Estimates for ideal, clean interfaces

trigonal Se(101̄0)/monoclinic YTaO₄(001) interface / estimated r²SCAN+rVV10 / work of separation per unit area 0.4 J/m²
hexagonal TaSi₂(0001)/L12 VRh₃(111) interface / estimated r²SCAN+rVV10 / work of separation per unit area 5.3 J/m²
cubic LaH₂(111)/orthorhombic YSi(010) interface / estimated r²SCAN+rVV10 / work of separation per unit area 1.2 J/m²
hexagonal AuSn(101̄1)/trigonal CaMg₂Sb₂(0001) interface / estimated r²SCAN+rVV10 (remark: this method failed a lab check: work of separation) / work of separation per unit area 1.2 J/m²
rhombohedral LaAlO₃(101̄4)/half-Heusler TaRuSb(110) interface / estimated r²SCAN+rVV10 / work of separation per unit area 1.4 J/m²
W(110)/rock salt-type HfN(001) / estimated r²SCAN+rVV10 (remark: this method has passed no lab check, and failed one on pairs that react) / interface separation energy 3.8 J/m²
orthorhombic PtGe₂(010)/rock-salt PaAs(100) interface / estimated r²SCAN+rVV10 / work of separation per unit area 1.9 J/m²
tetragonal TiAl₃(101)/B2 VTc(110) interface / estimated r²SCAN+rVV10 / work of separation per unit area 4.1 J/m²